compound  symmetry  theory  effective mass of holes [m_e]
C20H22Sr6S2Sb  P-1, #2  ML-r²SCAN+rVV10  4.7
ScGaSn2Bi2O10  C2/c, #15  ML-DFT (r2SCAN)  2.43
Ba2Zn2As2O  C2/m, #12  ML-DFT (r2SCAN)  0.57
Co3(BO3)2  Pnnm  ML-r²SCAN+U  6.5
KLiY2Te4  P2/m, #10  ML-r²SCAN+rVV10  0.60
Mg4Nb2V4Ni2O21  P-3  ML-r²SCAN+rVV10  7.0
La3ScS6  R-3, #148  ML-r²SCAN+rVV10  2.27
K3Li3CaNb4O14  P-1  ML-DFT (r2SCAN)  10.9
KSnSe3  P-1, #2  ML-r²SCAN+rVV10  1.50
Rb4HgP2  R-3m, #166  ML-r²SCAN+rVV10  3.05
CsBeScS3  Cmcm, #63  ML-DFT (r2SCAN)  0.77
Mg16Ti7GeO32  C2  ML-DFT (r2SCAN)  8.9
Pb5Zr3Ti2O15  Cmm2, #35  ML-DFT (r2SCAN)  0.68
Pr2O2(CO3)  Fmm2, #42  ML-DFT (r2SCAN)  2.16
Ag3(AsF6)Cl2  C2/m, #12  ML-DFT (r2SCAN)  1.63
ScGaTe3  R3m, #160  ML-r²SCAN+rVV10  0.50
Ag2Hg2SiSeS4  P1, #1  ML-DFT (r2SCAN)  1.14
GdSnTaO6  Pna2_1, #33  ML-DFT (r2SCAN)  5.7
Na4CdU3N8  R-3m  ML-DFT (r2SCAN)  1.71
Sr3IrO6  P2_1/c, #14  ML-DFT (r2SCAN)  4.8
BaPdP2S8  P-3  ML-DFT (r2SCAN)  1.28
B6H6CaCl2N4  P2_1/c, #14  ML-r²SCAN+rVV10  4.4
Sn13H20Br2O5  P1, #1  ML-r²SCAN+rVV10  2.40
KAl7Si2F30  Cc  ML-DFT (r2SCAN)  26.6
BiScSe3  R3c, #161  ML-DFT (r2SCAN)  0.77
Ru4Ga4Ge4Si  Cmce, #64  ML-r²SCAN+rVV10  0.39
MnInTiTe3  P2_1/m, #11  ML-r²SCAN+rVV10  0.77
AgSe2Br  C2/m, #12  ML-r²SCAN+rVV10  0.50
Ba3InGa2O8  C2/m  ML-DFT (r2SCAN)  3.3
Li4Mo3O8  C2, #5  ML-r²SCAN+U  5.0
K2NbPu2Se6  C2/m  ML-r²SCAN+rVV10  3.7
MgF2  P-6m2, #187  ML-DFT (r2SCAN)  5.0